Machine-learning estimates, not calculations

When a nearest-neighbor Ta_Hf–Nb_Hf pair in HfO2 [Pca2_1, No. 29] is calculated with ML-estimated HSE06 (remark: shallow levels aren't counted), the (-4/-5) transition level above the valence band is 5.68 eV. When a nearest-neighbor F_i–Na_C pair in 4H-SiC [P6_3mc, No. 186] is calculated with estimated HSE06, the association energy (Na_C^• + F_i^• → (Na_C-F_i)^••, energy released on pairing) is 2.65 eV.